| Compound | Space group | Theory | Work function [eV] |
|---|---|---|---|
| Sn2Cu11Tl3Se7S6(001) surface | C2 | ML-r2SCAN+rVV10 | 4.75 |
| PdNi(001) surface | C2/m | ML-r2SCAN | 4.70 |